ML-r²SCAN+U gives the lead copper fluoride Pb2CuF7 (space group I4cm, tetragonal) a predicted direct gap Eg^dir of 1.08 eV. ML-hybrid DFT (HSE06) gives V2TiSeO8 (space group Cmmm) a predicted direct gap Eg^dir of 1.86 eV. ML-DFT (r2SCAN) predicts that B2As2O7F2 (space group P-3) has a predicted direct gap Eg^dir of 5.25 eV. ML-r²SCAN+U gives Ca2TaWO6 (space group P3m1) a predicted direct gap Eg^dir of 1.88 eV. ML-DFT (r2SCAN) gives BaGa4O7 (space group P63/m) a predicted direct gap Eg^dir of 3.81 eV. ML-hybrid DFT (HSE06) predicts that Bi2SF4 (space group Cm, monoclinic) has a predicted direct gap Eg^dir of 3.43 eV. ML-HSEsol predicts that the cesium cadmium telluride Cs2Cd2Te3 (space group C2/c, monoclinic) has a predicted direct gap Eg^dir of 2.27 eV. ML-r²SCAN+rVV10 predicts that the nickel hafnium oxide Ni3HfO5 (space group P-3m1, trigonal) has a predicted direct gap Eg^dir of 2.41 eV. ML-hybrid DFT (HSE06) gives the cesium potassium hydride CsKH2 (space group C2/m, monoclinic) a predicted direct gap Eg^dir of 3.64 eV. ML-DFT (r2SCAN) gives Ba2Sr2GeN4 (space group Cmm2, orthorhombic) a predicted direct gap Eg^dir of 1.12 eV. ML-hybrid DFT (HSE06) predicts that Ba4Sr12YPS16 (space group I4/m, tetragonal) has a predicted direct gap Eg^dir of 2.32 eV. ML-hybrid DFT (HSE06) predicts that Mo(O2)F5 (space group Immm) has a predicted direct gap Eg^dir of 1.60 eV. ML-GW (G0W0@r²SCAN) predicts that Mg4Si3PdF24 (space group P1, triclinic) has a predicted direct gap Eg^dir of 5.96 eV. ML-r²SCAN+rVV10 gives Ca6P2H3Cl3 (space group P4bm, tetragonal) a predicted direct gap Eg^dir of 2.16 eV. ML-r²SCAN+rVV10 gives the lithium cerium rhenium chloride LiCeReCl8 (space group P-1, triclinic) a predicted direct gap Eg^dir of 0.81 eV. ML-hybrid DFT (HSE06) gives Mg2Ta2O7 (space group Cmc21) a predicted direct gap Eg^dir of 5.05 eV. ML-hybrid DFT (HSE06) gives the cesium iron tin nitride Cs2Fe2SnN4 (space group R-3m, rhombohedral) a predicted direct gap Eg^dir of 2.17 eV. ML-hybrid DFT (HSE06) predicts that Tm2Sn2O7 (thulium stannate) (space group I4mm, tetragonal) (remark: 4f levels left out) has a predicted direct gap Eg^dir of 4.22 eV. ML-r²SCAN+rVV10 gives NbXeF7 (space group I-42m, tetragonal) a predicted direct gap Eg^dir of 3.65 eV. ML-DFT (r2SCAN) predicts that MnSb2S2O3 (space group Cmcm, orthorhombic) has a predicted direct gap Eg^dir of 1.45 eV. ML-DFT (r2SCAN) gives K2NaCo(GeN)6 (space group P2_1/c, monoclinic) a predicted direct gap Eg^dir of 1.92 eV. ML-DFT (r2SCAN) predicts that the cesium copper phosphide Cs2CuP (space group Cmcm, orthorhombic) has a predicted direct gap Eg^dir of 1.06 eV. ML-DFT (r2SCAN) gives Rb2SnGe2O6(OH)2 (space group P-1) a predicted direct gap Eg^dir of 3.84 eV. ML-r²SCAN+rVV10 predicts that CuAs5O8 (space group P-42m, tetragonal) has a predicted direct gap Eg^dir of 1.61 eV. ML-hybrid DFT (HSE06) predicts that the potassium gold iodide K2AuI (space group I4_1/amd, tetragonal) has a predicted direct gap Eg^dir of 3.40 eV. ML-r²SCAN+U predicts that the platinum vanadium oxide PtV2O7 (space group R-3, rhombohedral) has a predicted direct gap Eg^dir of 1.82 eV. ML-hybrid DFT (HSE06) predicts that CN2Se2Br2 (space group P2_1/m, monoclinic) has a predicted direct gap Eg^dir of 2.46 eV. ML-DFT (r2SCAN) predicts that Sc4TeS8 (space group F-43m, cubic) has a predicted direct gap Eg^dir of 1.31 eV. ML-hybrid DFT (HSE06) gives RbMoO3F (space group P21/m) a predicted direct gap Eg^dir of 4.78 eV. ML-hybrid DFT (HSE06) predicts that C14H12ClN5 (space group P-1, triclinic) has a predicted direct gap Eg^dir of 3.73 eV. ML-r²SCAN+U predicts that Sr2Zr3NiMoO11 (space group I4/mmm, tetragonal) has a predicted direct gap Eg^dir of 1.29 eV. ML-DFT (r2SCAN) gives the copper magnesium scandium selenide Cu3MgScSe4 (space group P-43m, cubic) a predicted direct gap Eg^dir of 1.60 eV.